Bi3VO7 (bismuth vanadium oxide) (space group P-1, triclinic), one bismuth and one vanadium atom with their lattice sites swapped, charge: 0 | ML-DFT-r2SCAN | antisite pair formation energy (nearby sites): 2.04 eV
Zr2PdC (space group Cmcm), Pd and C on each other's sites, charge: 0 | ML-DFT-r2SCAN | antisite pair formation energy (nearby sites): 2.02 eV